Estimates for ideal, clean interfaces

Pm-3m LuMg(110) with a P6/mmm AlB₂(10-11) overlayer by estimated r2SCAN+rVV10 -> ideal work of separation 2.7 J m⁻²
P-43m Cu₃NbS₄(110) with a Pm-3m NiAl(110) overlayer by estimated r2SCAN+rVV10 (remark: this method failed a lab check: work of separation) -> ideal work of separation 1.1 J m⁻²
Fd-3m Ti₂C(110) with a Pm-3m TbZn(110) overlayer by estimated r2SCAN+rVV10 -> ideal work of separation 3.3 J m⁻²
Pnna SnWO₄(010) with a Cmc2₁ Ge₂ON₂(100) overlayer by estimated r2SCAN+rVV10 -> ideal work of separation 1.6 J m⁻²
P-31m Ta₂N(0001) with a P6₃/mmc Hf₂S(0001) overlayer by estimated r2SCAN+rVV10 -> ideal work of separation 4.7 J m⁻²
P-3m1 SrMg₂N₂(0001) with a Fm-3m ErSb(100) overlayer by estimated r2SCAN+rVV10 (remark: this method failed a lab check: work of separation) -> ideal work of separation 0.9 J m⁻²
R-3 CaPdF₆(01-12) with a R-3c NaNO₃(0001) overlayer by estimated r2SCAN+rVV10 -> ideal work of separation 0.5 J m⁻²
Pm-3m TmIn₃(110) with a R-3c Ni₃C(01-12) overlayer by estimated r2SCAN+rVV10 -> ideal work of separation 3.4 J m⁻²